ML estimates

Ag2BeSnSe4 (silver beryllium tin selenide) [#82], silver-on-tin antisite defect; ML-HSE06 hybrid DFT (remark: further charges may be stable); trap level Et − Ev (1−/0) 0.6 eV